According to ML-r2SCAN+D3, non-crystalline S$_{0.57}$Ge$_{0.22}$Se$_{0.21}$ (remark: a learned potential made the glass) has an estimated gap without tail states of 2.2 eV.